crystal	theory	remark	Ec − EF at the interface [eV]
Pm-3m HoRh(110) on C2/c Nb2O5(100)	ML-r2SCAN+rVV10 with HSE06 band edges	this method failed a lab check; 4f levels left out	0.26
AlB2-type YSi2(10-10)/orthorhombic SrH2(001) interface	ML-r2SCAN+rVV10 with HSE06 band edges	this method failed a lab check	1.52
orthorhombic PtSi(101)/orthorhombic La2TiO5(001) interface	ML-r2SCAN+rVV10 with HSE06 band edges	this method failed a lab check	1.82
B2 YAg(110)/cubic BaSnO3(100) interface	ML-r2SCAN+rVV10 with HSE06 band edges	this method failed a lab check	-0.80
Pnma TiSi(001) on F-43m BAs(111)A, fit 2	ML-r2SCAN+rVV10 with HSE06 band edges	this method failed a lab check	1.16
orthorhombic Pd2B(010)/rhombohedral AlF3(01-12) interface	ML-r2SCAN+rVV10 with HSE06 band edges	this method failed a lab check	2.20
fcc Al(111)/monoclinic SrGeO3(10-1) interface	ML-r2SCAN+rVV10 with HSE06 band edges	this method failed a lab check	0.55
fcc Ag(110)/trigonal Se(10-10) interface	ML-r2SCAN+rVV10 with HSE06 band edges	this method failed a lab check	0.73